Estimates, from a fitted model

Each compound, then its ML-estimated Debye temperature θ_D [K]
As₃Au₂ 194
Na₂Ti₂Sb₂S 208
AgSb 164
La₂Zr₃Se₂S₇ 269
RbBeBi 189
Hf₂.₄₄Sn₀.₅₆Ni₂ 284
K5Fe0.09P2.91 227
Ba₃Li₁₆Mn₆Se₂N₁₀ 429
Co5.2Ti0.8W6C 384
AgGaSSe (Cc) 221
HfVCl 279
SrVAgO₄ 313
CdCBr3 145
MgSiSb₂ 245
BaSnAs₀.₀₄P₀.₉₆ 219
ScHoFe₂O₆ 526